Estimated by a model fitted to DFT

film of LaZn5(0001) on CaTe(100) by ML-estimated r2SCAN+rVV10 (remark: this method failed a lab check: work of separation) -> work of separation per unit area 0.87 J m⁻²
film of Sr3V2O8(01-12) on AlP(110) by ML-estimated r2SCAN+rVV10 -> work of separation per unit area 1.52 J m⁻²
film of Cs2PbCl6(110) on CuGaS2(110) by ML-estimated r2SCAN+rVV10 -> work of separation per unit area 0.4 J m⁻²
film of ThN(100) on Pd(111) by ML-estimated r2SCAN+rVV10 -> work of separation per unit area 3.96 J m⁻²
P4/mmm NbIr(101) on P41212 SiO2(101) by ML-estimated r2SCAN+rVV10 (remark: this method failed a lab check: work of separation) -> work of separation per unit area 2.92 J m⁻²
film of Ru5Si3(010) on NiAl(111) by ML-estimated r2SCAN+rVV10 -> work of separation per unit area 3.85 J m⁻²
R-3m As(0001) on R-3m TlBiS2(10-14) by ML-estimated r2SCAN+rVV10 (remark: this method failed a lab check: work of separation) -> work of separation per unit area 0.35 J m⁻²
film of Gd2BiO2(001) on Mg(0001) by ML-estimated r2SCAN+rVV10 -> work of separation per unit area 1.67 J m⁻²
I4/mmm MoSi2(001) on Cmcm CaSO4(010) by ML-estimated r2SCAN+rVV10 (remark: this method failed a lab check: work of separation) -> work of separation per unit area 0.47 J m⁻²
film of FeNi3(111) on LiPb(10-11) by ML-estimated r2SCAN+rVV10 -> work of separation per unit area 2.07 J m⁻²
film of Zr5Te6(11-20) on ThRh3(110) by ML-estimated r2SCAN+rVV10 -> work of separation per unit area 3.54 J m⁻²
film of MgTe2(100) on LiZnN(100) by ML-estimated r2SCAN+rVV10 -> work of separation per unit area 0.57 J m⁻²